Au2Ti4N3 (space group P-3m1), neutral Ti vacancy, Ti-rich by ML-r2SCAN -> formation energy 3.08 eV
Pt9Zn2Sb (space group P4/mmm), neutral V_Zn defect, Zn-rich regime by ML-r2SCAN -> formation energy 2.03 eV
K6Ge10O23 (space group Amm2), neutral V_K defect, K-rich regime by ML-r2SCAN -> formation energy 5.20 eV
SbSiSe3 (space group R-3), neutral Se vacancy, Se-rich by ML-r²SCAN+rVV10 -> formation energy 1.94 eV
NdCoSi2 (space group Cmcm), neutral V_Co defect, Co-rich regime by ML-r2SCAN -> formation energy 1.19 eV
YC2 (space group P6/mmm), neutral C vacancy, C-rich by ML-r2SCAN -> formation energy 0.42 eV
ScSn2 (space group I4/mmm), neutral V_Sn defect, Sn-rich regime by ML-r2SCAN -> formation energy 0.88 eV
CaCdO2 (space group I-42d), neutral V_O defect, O-rich regime by ML-r2SCAN -> formation energy 3.87 eV